Estimates for ideal, clean interfaces

ML-estimated r2SCAN+rVV10 gives P-6m2 WC(10-10) on Fm-3m Xe(100) (remark: this method failed a lab check: work of separation) a work of separation of 0.34 J/m².
ML-estimated r2SCAN+rVV10 gives platinum diarsenide (100)/sodium bromide (100) a work of separation of 0.31 J/m².